# Estimates from a network trained on simulations for real and hypothetical materials (not first-principles results)

- BaSrGa2Se5 in P21/c: ML-r²SCAN and r²SCAN+rVV10 high-frequency dielectric constant ε_∞ 5.78
- VCr3Co2F20 in C2: ML-HSE06 high-frequency dielectric constant ε_∞ 2.80
- Hf2FePdAs2 in I-42d: ML-HSE06 high-frequency dielectric constant ε_∞ 16.5
- AlIn2BiW2O9 in P21: ML-r²SCAN high-frequency dielectric constant ε_∞ 6.93
- Sr2PdCl6 in P21/c: ML-HSE06 high-frequency dielectric constant ε_∞ 3.28
- BaPdF4 in I4/mcm: ML-HSE06, on the structure from r²SCAN+rVV10 optical dielectric constant ε_∞ calculated with HSE06 2.45
- NiMn4O5 in I4/m: ML-r²SCAN+U and HSE06 high-frequency dielectric constant ε_∞ 4.84
- Sr2(OH)2IBr in Cm: ML-HSE06 high-frequency dielectric constant ε_∞ 3.08
- YInWO6 in P2/c: ML-r²SCANh high-frequency dielectric constant ε_∞ 4.38
- CuCaHV3O10 in P-1: ML-HSE06 high-frequency dielectric constant ε_∞ 3.82
- ZnInF5 in C2/c: ML-r²SCAN high-frequency dielectric constant ε_∞ 2.27
- Ag2MgSiS4 in Pmn21: ML-HSE06 high-frequency dielectric constant ε_∞ 4.95
- Li2HfGeO5 in P21/c: ML-r²SCAN electronic contribution to the dielectric constant from r2SCAN 3.39
- HoVO4 in C2/m: ML-HSE06 high-frequency dielectric constant ε_∞ 3.66
- Fr2GeB4O9 in C2: ML-r²SCAN electronic contribution to the dielectric constant from r2SCAN 2.63
- Hf7TeO16 in Amm2: ML-HSE06 high-frequency dielectric constant ε_∞ 4.46
- Sr2Th3Sn2I3N7 in P1: ML-r²SCAN and r²SCAN+rVV10 high-frequency dielectric constant ε_∞ 5.88
- B2O3 in P21/m: ML-PBE0 high-frequency dielectric constant ε_∞ 2.87
- ordered Hg0.25Zn0.75S in Pm: ML-HSE06 high-frequency dielectric constant ε_∞ 5.67
- FeTaO4 in Pnc2: ML-r²SCAN high-frequency dielectric constant ε_∞ 6.08
- HfZr2SnO8 in P2: ML-r²SCAN electronic contribution to the dielectric constant from r2SCAN 4.44
- Sr2CuTeO6 in I4/mmm: ML-r²SCAN and HSE06 high-frequency dielectric constant ε_∞ 3.97
- CdMo4S8 in P63/mmc: ML-r²SCAN high-frequency dielectric constant ε_∞ 11.4
- Tl2Re3S6 in C2/c: ML-HSE06 high-frequency dielectric constant ε_∞ 8.7
- Si15PdSe21S3 in Pna21: ML-r²SCAN electronic contribution to the dielectric constant from r2SCAN 5.17
- AgZn2LaTe4 in I-42m: ML-r²SCAN electronic contribution to the dielectric constant from r2SCAN 9.0
- Rb3CuSn4 in Pmmn: ML-r²SCAN high-frequency dielectric constant ε_∞ 9.1
- CdV2O6 in C2/c: ML-r²SCAN+U and HSE06 high-frequency dielectric constant ε_∞ 3.66
- K2Li2TiS4 in P42/mcm: ML-r²SCAN and HSE06 high-frequency dielectric constant ε_∞ 3.72
- Ba7CaPt2O12 in R32: ML-HSE06 high-frequency dielectric constant ε_∞ 4.19
- KCoO2 in P21: ML-r²SCAN+U high-frequency dielectric constant ε_∞ 4.09
- Cu5O4F2 in Pmn21: ML-r²SCAN electronic contribution to the dielectric constant from r2SCAN 5.42